Surrogate-model predictions

Compound; Method; Remark; Work of separation [J/m²]
hexagonal Nb₂AlC(0001)/tetragonal Ta₃B₂(100); ML-estimated r²SCAN+rVV10; -; 5.08
MoSi2-type TaNi₂(001)/cubic TiC(100); ML-estimated r²SCAN+rVV10; -; 4.38
post-perovskite CaPtO₃(001)/cubic SrTe(100); ML-estimated r²SCAN+rVV10; -; 1.02
bcc Cr(111)/hexagonal BaAg₅(10-10); ML-estimated r²SCAN+rVV10; -; 2.49
tetragonal Ni₃P(110)/orthorhombic YSi(010); ML-estimated r²SCAN+rVV10; -; 2.67
tetragonal Ni₃P(100)/cubic CdSe(100); ML-estimated r²SCAN+rVV10; this method failed a lab check: work of separation; 1.86
trigonal Ti₂O(0001)/cubic AlAs(111)A; ML-estimated r²SCAN+rVV10; this method failed a lab check: work of separation; 2.93
cubic YZn(111)/hexagonal NbSe₂(0001); ML-estimated r²SCAN+rVV10; -; 2.3
hexagonal Hf(10-10)/hexagonal SrPd₅(11-21); ML-estimated r²SCAN+rVV10; -; 4.26
Au(001) on GeO2(101) (rutile structure); ML-estimated r²SCAN+rVV10; this method failed a lab check: a work of adhesion's change between two substrates; 0.89
tetragonal CoPt(101)/rhombohedral InSe(0001); ML-estimated r²SCAN+rVV10; this method failed a lab check: work of separation; 0.74
SiC(11−20) (4H type) covered by Sc(0001); ML-estimated r²SCAN+rVV10; this method failed its lab check; 4.16
cubic Ti₂C(110)/bcc V(110); ML-estimated r²SCAN+rVV10; -; 4.76
Cmcm ScGe(111) on Pm-3m TlCl(110); ML-estimated r²SCAN+rVV10; this method failed a lab check: work of separation; 0.82
tetragonal Cu₂ZnGeSe₄(101)/rhombohedral RbLuO₂(10-14); ML-estimated r²SCAN+rVV10; -; 0.6
Ni(111) on MgO(001) (rock salt structure); ML-estimated r²SCAN+rVV10; this method failed a lab check: a work of adhesion's change between two substrates; 1.12
cubic Co₂MnSi(110)/orthorhombic Sb₂S₃(100); ML-estimated r²SCAN+rVV10; this method failed a lab check: work of separation; 1.71
P-3m1 PdTe2(0001) on P63/mmc Ti2AlC(0001); ML-estimated r²SCAN+rVV10; -; 3.12
Mg(0001) on HfN(001) (rock salt structure); ML-estimated r²SCAN+rVV10; this method has passed no lab check, and failed one on pairs that react; 1.41
δ-NbN(100)/bcc K(110); ML-estimated r²SCAN+rVV10; -; 0.53
Cmcm TiSi2(010) on R-3c AlF3(01-12); ML-estimated r²SCAN+rVV10; this method failed a lab check: work of separation; 0.83
CsCl-type NdZn(100)/γ′-Cu₃Al(100); ML-estimated r²SCAN+rVV10; -; 2.43
rhombohedral RbHoO₂(0001)/InSe(0001) (P-6m2); ML-estimated r²SCAN+rVV10; -; 0.28
C15 YNi₂(100)/rhombohedral GaF₃(01-12); ML-estimated r²SCAN+rVV10; this method failed a lab check: work of separation; 3.09
tetragonal ZrSiS(001)/trigonal Hf₂N₂S(01-11); ML-estimated r²SCAN+rVV10; this method failed a lab check: work of separation; 1.01
trigonal HfTe₂(0001)/Cu3Au-type PaIr₃(100); ML-estimated r²SCAN+rVV10; -; 1.39
C40 TaGe₂(10-11)/tetragonal TaO₂(100); ML-estimated r²SCAN+rVV10; -; 1.54
cubic ZnGa₂O₄(100)/tetragonal K₂MgH₄(001); ML-estimated r²SCAN+rVV10; -; 0.95
cubic TmAu(110)/C15 ScNi₂(100); ML-estimated r²SCAN+rVV10; -; 2.94
orthorhombic ScSi(010)/D03 Fe₃Al(110); ML-estimated r²SCAN+rVV10; -; 2.9
spinel Mg₂GeO₄(111)/rhombohedral ZrCl₂(0001); ML-estimated r²SCAN+rVV10; -; 0.3
cubic YH₂(111)/C15 YNi₂(111); ML-estimated r²SCAN+rVV10; -; 1.97